## hexagonal AlN(0001)A/α-GaGeTe(0001)
ML-r2SCAN+rVV10 results
remark: this method failed a lab check
work of separation: 0.7 J/m²

## Ge7PtGa16Te16Se16 (P2), (101) facet
ML-r²SCAN results
surface energy: 0.3 J/m2

## a-Si–Ti–O (29.3 at.% Si, 4 at.% Ti and 66.7 at.% O)
an ML model of a learned potential results
density: 2.2 g/cm³

## Ba6Ga3P2Pd7 (Immm), (011) surface
ML-r²SCAN results
work function: 2.4 eV

## CsSnSbSe3 (P3m1)
ML-r2SCAN+rVV10 results
estimated band gap: 0.7 eV

## amorphous Sb11In11Ge18Te60
ML-r2SCAN+rVV10 results
remark: a learned potential made the glass
density: 5.7 g/cm³

## Zn2Cu9SiNi18Ir6 (C2/m)
ML-r²SCAN results
formation energy: 0.0 eV/atom

## CuCoTe2 (P-3m1), neutral Te vacancy, Te-rich
ML-r²SCAN results
formation energy: 1.9 eV